Estimated by a model fitted to DFT

With estimated r2SCAN+rVV10, we obtain for P4/mmm FePt(100) on Fd-3m LaPt2(110) a work of separation of 2.99 J/m2. With estimated r2SCAN+rVV10, we obtain for orthorhombic YGe3(010) on a cubic ZnAl2O4(100) substrate (remark: this method failed a lab check: work of separation) a work of separation of 3.05 J/m2. With estimated r2SCAN+rVV10, we obtain for cubic MgAl2O4(100) on a cubic CaSe(100) substrate a work of separation of 1.49 J/m2. With estimated r2SCAN+rVV10, we obtain for tetragonal SnF4(001) on a rhombohedral CaSnO3(01-12) substrate a work of separation of 0.56 J/m2. With estimated r2SCAN+rVV10, we obtain for tetragonal Mo5Ge3(100) on a cubic Na3OCl(100) substrate (remark: this method failed a lab check: work of separation) a work of separation of 1.79 J/m2. With estimated r2SCAN+rVV10, we obtain for cubic HfB12(100) on a cubic PdCu3(100) substrate a work of separation of 3.96 J/m2. With estimated r2SCAN+rVV10, we obtain for cubic NbFeSb(110) on a cubic Cu3NbSe4(110) substrate a work of separation of 1.6 J/m2. With estimated r2SCAN+rVV10, we obtain for cubic ThSe(100) on a hexagonal CuI(10-10) substrate (remark: this method failed a lab check: work of separation) a work of separation of 0.48 J/m2. With estimated r2SCAN+rVV10, we obtain for Pm-3m CuAu3(100) on Pm-3m NdHg(111) a work of separation of 2.5 J/m2. Calculations on orthorhombic NiSb2(010) on a cubic Ni3Ge(100) substrate with estimated r2SCAN+rVV10 yield a work of separation of 2.89 J/m2. Calculations on P4/mmm CoPt(001) on F-43m BAs(110) with estimated r2SCAN+rVV10 (remark: this method failed a lab check: work of separation) yield a work of separation of 3.29 J/m2. Calculations on cubic Na3OCl(110) on a cubic ScAuSn(100) substrate with estimated r2SCAN+rVV10 yield a work of separation of 0.82 J/m2. Calculations on orthorhombic CaAg(001) on a cubic Ba3SnO(110) substrate with estimated r2SCAN+rVV10 yield a work of separation of 0.83 J/m2. With estimated r2SCAN+rVV10, we obtain for orthorhombic Bi2MoO6(110) on a cubic ZnSe(100) substrate a work of separation of 0.55 J/m2. With estimated r2SCAN+rVV10, we obtain for cubic NaH(100) on an orthorhombic Ag2SiO3(010) substrate a work of separation of 1.35 J/m2. Calculations on cubic Bi2Ru2O7(100) on a cubic PdCu3(100) substrate with estimated r2SCAN+rVV10 yield a work of separation of 1.74 J/m2. Calculations on hexagonal AlB2(0001) on an orthorhombic V3B4(001) substrate with estimated r2SCAN+rVV10 yield a work of separation of 4.87 J/m2. With estimated r2SCAN+rVV10, we obtain for trigonal TiSe2(0001) on an orthorhombic Sr3P4(100) substrate (remark: this method failed a lab check: work of separation) a work of separation of 0.81 J/m2. Calculations on cubic Nb3Pt(111) on an orthorhombic AlGaN2(100) [wurtzite (11-20)] substrate with estimated r2SCAN+rVV10 (remark: this method failed a lab check: work of separation) yield a work of separation of 3.33 J/m2. Calculations on cubic TbMg(111) on a cubic Fe(110) substrate with estimated r2SCAN+rVV10 yield a work of separation of 2.97 J/m2. With estimated r2SCAN+rVV10, we obtain for orthorhombic Ga(100) on a rhombohedral Bi2Te2Se(0001) substrate (remark: this method failed a lab check: work of separation) a work of separation of 0.45 J/m2. With estimated r2SCAN+rVV10, we obtain for hexagonal WC(11-20) on a cubic YPd3(100) substrate a work of separation of 3.7 J/m2. With estimated r2SCAN+rVV10, we obtain for orthorhombic Ti3B4(001) on a cubic InTe(100) substrate a work of separation of 2.11 J/m2. Calculations on cubic LaPb3(111) on a cubic MgAg(111) substrate with estimated r2SCAN+rVV10 yield a work of separation of 1.52 J/m2. With estimated r2SCAN+rVV10, we obtain for cubic MgCu2(110) on a hexagonal LaZn5(10-10) substrate a work of separation of 2.95 J/m2. Calculations on hexagonal YCu5(10-10) on a cubic RbBr(110) substrate with estimated r2SCAN+rVV10 (remark: this method failed a lab check: work of separation) yield a work of separation of 0.44 J/m2. With estimated r2SCAN+rVV10, we obtain for trigonal Sb2Te(0001) on a cubic Cs2GeF6(111) substrate (remark: this method failed a lab check: work of separation) a work of separation of 0.16 J/m2. With estimated r2SCAN+rVV10, we obtain for P42/mnm TiO2(110) on P-4m2 HgCdTe2(100) [zincblende (110)] a work of separation of 0.55 J/m2. Calculations on Fm-3m SnF3(100) on Cmcm CaPtO3(011) with estimated r2SCAN+rVV10 yield a work of separation of 1.19 J/m2. With estimated r2SCAN+rVV10, we obtain for orthorhombic RuSb2(010) on an orthorhombic CaPtO3(011) substrate a work of separation of 1.89 J/m2. With estimated r2SCAN+rVV10, we obtain for tetragonal Nb3B2(110) on a rhombohedral ZnTiO3(0001) substrate (remark: this method failed a lab check: work of separation) a work of separation of 2.44 J/m2. Calculations on Pm-3m ScPt(111) on P63/mcm Sc5Ge3(0001) with estimated r2SCAN+rVV10 yield a work of separation of 3.48 J/m2.